Estimates for ideal, clean interfaces

estimated r2SCAN+rVV10 run on Pm-3m VTc(100) on Pm-3n W(111) finished: work of separation = 5.83 J/m²
estimated r2SCAN+rVV10 run on Pt(001) on YB-ended YB2(11−21) (aluminium diboride structure) (remark: this method has passed no lab check, and failed one on pairs that react) finished: work of separation = 4.65 J/m²
estimated r2SCAN+rVV10 run on I-4 Ni3P(110) on Pm-3m Sc3InN(100) finished: work of separation = 3.05 J/m²
estimated r2SCAN+rVV10 run on NiAl (110) [Pm-3m] on an AlInP2 (112) [P-4m2] [zincblende (110)] substrate (remark: this method failed a lab check: work of separation) finished: work of separation = 1.57 J/m²